Approximate values from a learned model for known or invented materials (not first-principles results):

At the ML-r²SCAN level, CsLa2Ti2NbO10 [P4mm] shows a heat of formation of -3.3 eV atom⁻¹.
At the ML-r²SCAN level, Y2P4O13 [C2221] shows a heat of formation of -2.9 eV atom⁻¹.
According to ML-r²SCAN, LaIr3Zn2 [Pmmn] has a heat of formation of -0.5 eV atom⁻¹.
At the ML-r²SCAN level, SbFeIr6 [P4/mmm] shows a heat of formation of 0.0 eV atom⁻¹.